Estimates for ideal, clean interfaces

At the estimated r2SCAN+rVV10 level, tetragonal BaAu2O4(110) covered by tetragonal LaOF(100) shows an ideal work of separation of 0.84 J m⁻².

According to estimated r2SCAN+rVV10, Al(001) on TiAl-ended Ti3AlN(001) (antiperovskite structure) (remark: this method has passed no lab check, and failed one on pairs that react) has an ideal work of separation of 2.46 J m⁻².